formula; space group; method; result
EuTi15Se32; R-3m; ML-r²SCANh; mean atomic volume 23.6 Å^3/atom
RbSb3F10; P63; ML-r²SCAN; normal-incidence reflectance below the band gap 0.0526
CaSiY2; R3m; ML-r²SCAN; rms electron group velocity at E_F 2.72 ×10⁵ m/s
Mg2PtZn3; R-3m; ML-r²SCAN; spectral reflectance R(λ) at 450 nm 61.0 %